C4H20I8N2O4Sb2 (P21/c) / ML-r2SCAN+U / hole mass 1.21 m_e
Si1 Te2 (0001) (P-3m1) / ML-r2SCAN+D4 / work function 5.11 eV
LiBaSbBr6 (P312) / ML-r2SCAN+rVV10 / hole mass 4.3 m_e
Na1 O4 Sc1 Si1 (Pnma), absolute temperature 300 K / ML-r2SCAN / isotopically pure lattice thermal conductivity 6.2 W/(m K)
Ag2 Sn3 Te7 Ti1 (P6/mmm) / ML-r2SCAN+rVV10 / predicted band gap 0.00 eV
RhGa on Si(110) / ML-r2SCAN / interface energy 0.25 J/m²
Ge6 Ir1 Mo1 (114) (I4/mmm) / ML-r2SCAN / work function 4.56 eV
Fe2 Se7 Sr3 (101) (I4/mmm) / ML-RPBE / adsorption energy of H by RPBE 0.02 eV
amorphous Si47Ta44In9 oxide / ML-r2SCAN (remark: a learned potential made the glass) / static dielectric constant 9.2
TiC(100)/1L-MoSi2N4 / ML-r2SCAN+rVV10 / unrelaxed work of separation 0.39 J/m²
amorphous Si83Mg17 oxynitride with 40% N / ML-r2SCAN+rVV10 (remark: a learned potential made the glass) / density 2.74 g/cm³
trigonal Ti2O(0001)/tetragonal Ga2AsP(100) [zincblende (110)] Schottky contact / ML-r2SCAN+rVV10 with HSE06 band edges (remark: this method failed a lab check) / electron barrier 0.88 eV
In1 Rh2 Y2 (P4/mbm), neutral missing In atom, in the indium-rich limit / ML-r2SCAN / defect formation energy 2.35 eV
P21/m Pt6Si5(001) on Fd-3m MgAl2O4(100), fit 2 / ML-r2SCAN+rVV10 with HSE06 band edges (remark: this method failed a lab check) / electron barrier 3.15 eV
O1 Te1 Zn1 (Pmmn) / ML-r2SCAN+rVV10 / plasma frequency 5.31 eV
Cs1 In1 O7 P2 (P21/c), neutral missing O atom, in the oxygen-rich limit / ML-r2SCANh / defect formation energy 4.50 eV
melt-quenched amorphous Ge39S26Sb30Se5 / ML-r2SCAN+rVV10 (remark: a learned potential made the glass) / formation energy -0.02 eV/atom
amorphous Zn58Ga18In17Sn7 oxide / ML-r2SCAN+rVV10 (remark: a learned potential made the glass) / formation energy -1.70 eV/atom
Ca3 Mn1 N4 (Pmn21) / ML-r2SCAN / bulk modulus 91 GPa
Mg2 O4 Pt1 (P-4n2) / ML-r2SCAN (remark: without LO-TO splitting) / top optical phonon 673 cm-1
Cl2 Cu2 H6 N4 S8 (P21/c) / ML-r2SCAN+rVV10 / hole mass 5.4 m_e
Ag(001) on Li2SiO3(100) (lithium metasilicate structure) / ML-r2SCAN+rVV10 with HSE06 band edges / electron barrier 3.43 eV
Cr2 Ni9 W1 (P4/mmm) / ML-r2SCAN / energy of formation 0.00 eV/atom
Al3Au/a-HfO2 interface / ML-r2SCAN (remark: a learned potential made the glass; this method failed a lab check) / effective work function 3.43 eV
O3 Pt1 Sr1 (P63/mmc) / ML-r2SCAN / bulk modulus 109 GPa
ordered MgTe0.5S0.5 (R3m) / ML-r2SCAN+rVV10 / bulk modulus 47.0 GPa
amorphous Si63Sr21Ti11B5 oxide / ML-r2SCAN with HSE06's shift (remark: a learned potential made the glass; this method failed a lab check) / predicted Tauc gap 4.64 eV
Ir3 P2 Pt2 (100) (Cmcm) / ML-RPBE / work function 5.07 eV
Ca1 In2 Se6 Te1 (C2/m) / ML-HSE06 / predicted band gap 1.41 eV
melt-quenched amorphous In34Te66 / ML-r2SCAN+rVV10 (remark: a learned potential made the glass) / density 5.71 g/cm³
Al0.9375Ga0.0625Sb/In0.4375Al0.5625As0.875Sb0.125, (001) orientation, at the in-plane lattice constant of InP / ML-HSE06 + spin-orbit coupling (remark: this method failed a lab check) / hole barrier from the first layer into the second 0.61 eV
face-centered cubic Pt, V as a dilute alloying solute / ML-r2SCAN / heat of solution from its element -2.62 eV